Machine-learning estimates, not calculations

According to estimated r2SCAN+rVV10, cubic LuMg(100) covered by cubic yttrium phosphide (100) has a work of separation W_sep of 1.8 J m⁻².
According to estimated r2SCAN+rVV10, Pnnm In4Se3(010) on C2/m BiSe2(100) has a work of separation W_sep of 0.6 J m⁻².
According to estimated r2SCAN+rVV10, cubic gallium antimonide (110) covered by tetragonal dimolybdenum nitride (001) (remark: this method failed a lab check: work of separation) has a work of separation W_sep of 1.5 J m⁻².
According to estimated r2SCAN+rVV10, rhombohedral barium hexafluoronickelate(IV) (10-10) covered by orthorhombic calcium sulfate (010) has a work of separation W_sep of 0.6 J m⁻².
At the estimated r2SCAN+rVV10 level, hexagonal silver aluminate (10-10) covered by cubic strontium titanate (110) shows a work of separation W_sep of 0.9 J m⁻².
At the estimated r2SCAN+rVV10 level, Pm-3m Cu3Au(111) on Fd-3m Ti2C(111) shows a work of separation W_sep of 4.1 J m⁻².
At the estimated r2SCAN+rVV10 level, rhombohedral PdCoO₂(01-15) covered by cubic TmAu(110) shows a work of separation W_sep of 3.6 J m⁻².
According to estimated r2SCAN+rVV10, hexagonal strontium(0001) covered by orthorhombic yttrium monosilicide (010) has a work of separation W_sep of 1.2 J m⁻².
According to estimated r2SCAN+rVV10, monoclinic cobalt monogermanide (100) covered by cubic rhodium(100) has a work of separation W_sep of 4 J m⁻².
At the estimated r2SCAN+rVV10 level, Pm-3m Pd3Sn(110) on Im-3m Nb(111) shows a work of separation W_sep of 4.4 J m⁻².
At the estimated r2SCAN+rVV10 level, I4/mmm TaNi2(110) on Pnma ThSe2(001) (remark: this method failed a lab check: work of separation) shows a work of separation W_sep of 2.1 J m⁻².
At the estimated r2SCAN+rVV10 level, orthorhombic Ag₂BaSnS₄(001) covered by monoclinic strontium germanate (10-1) shows a work of separation W_sep of 0.8 J m⁻².
At the estimated r2SCAN+rVV10 level, hexagonal Nb₃Se₄(10-10) covered by tetragonal dinickel boride (110) shows a work of separation W_sep of 2.1 J m⁻².
At the estimated r2SCAN+rVV10 level, cubic ruthenium aluminide (100) covered by cubic holmium monosulfide (100) shows a work of separation W_sep of 3.1 J m⁻².
According to estimated r2SCAN+rVV10, orthorhombic disilicon dinitride oxide (100) covered by hexagonal tantalum disilicide (0001) (remark: this method failed a lab check: work of separation) has a work of separation W_sep of 2.7 J m⁻².
At the estimated r2SCAN+rVV10 level, orthorhombic Sr₃SiO(010) covered by tetragonal dinickel boride (211) (remark: this method failed a lab check: work of separation) shows a work of separation W_sep of 1.8 J m⁻².
According to estimated r2SCAN+rVV10, antimony(0001) deposited on MoN-ended molybdenum mononitride (11−20) (remark: this method has passed no lab check, and failed one on pairs that react) has a work of separation W_sep of 1.3 J m⁻².
At the estimated r2SCAN+rVV10 level, trigonal Hf₂N₂S(0001) covered by cubic lanthanum phosphide (100) shows a work of separation W_sep of 1 J m⁻².
At the estimated r2SCAN+rVV10 level, tetragonal tin(101) covered by hexagonal cadmium(10-11) shows a work of separation W_sep of 1.1 J m⁻².
According to estimated r2SCAN+rVV10, gold(111) deposited on pentatungsten trisilicide (101) (remark: this method has passed no lab check, and failed one on pairs that react) has a work of separation W_sep of 2.8 J m⁻².
According to estimated r2SCAN+rVV10, orthorhombic zirconium digermanide (001) covered by cubic praseodymium dihydride (110) has a work of separation W_sep of 1.5 J m⁻².
At the estimated r2SCAN+rVV10 level, cubic ZrRu(100) covered by orthorhombic Pt₃Ge₂(101) shows a work of separation W_sep of 4.2 J m⁻².
At the estimated r2SCAN+rVV10 level, tetragonal SrAu₂O₄(100) covered by tetragonal BaAu₂O₄(100) shows a work of separation W_sep of 2.9 J m⁻².
According to estimated r2SCAN+rVV10, Pm-3m MgAg(110) on I4/mmm Ca4As2O(101) (remark: this method failed a lab check: work of separation) has a work of separation W_sep of 1 J m⁻².